ZrNa4Se4 in I-42m | ML-r2SCAN shifted to the HSE06 gap | Δn (long-wavelength limit) 0.0106
CuYTe2 in P3m1 | ML-r2SCAN shifted to the HSE06 gap | Δn (long-wavelength limit) 0.040
Cu2BaO2Se6 in P-1 | ML-r2SCAN+rVV10 shifted to the HSE06 gap | Δn (long-wavelength limit) 1.36
C7H16B9N in Cc | ML-r2SCAN shifted to the HSE06 gap + SOC | Δn (long-wavelength limit) 0.192
OsNa5O6 in C2/m | ML-r2SCAN shifted to the HSE06 gap | Δn (long-wavelength limit) 0.37
Cs2ZnPo3Bi6Se8 in P-1 | ML-r2SCAN+rVV10 shifted to the HSE06 gap | Δn (long-wavelength limit) 0.41
Ge17H16N4Mg in P-1 | ML-r2SCAN+rVV10 shifted to the HSE06 gap | Δn (long-wavelength limit) 0.196
Hf7ZrSe4N8 in Immm | ML-r2SCAN shifted to the HSE06 gap | Δn (long-wavelength limit) 0.227
GeCo2V2O8 in I4_1cd | ML-r2SCAN+U shifted to the HSE06 gap | Δn (long-wavelength limit) 0.035
SmSc5Se6O27 in P42nm | ML-r2SCAN shifted to the HSE06 gap | Δn (long-wavelength limit) 0.0098
CdCaRbBr5 in C2/c | ML-r2SCAN+rVV10 shifted to the HSE06 gap | Δn (long-wavelength limit) 0.0267
Mn2Tm2O5 in Pnma | ML-r2SCAN+U shifted to the HSE06 gap | Δn (long-wavelength limit) 0.029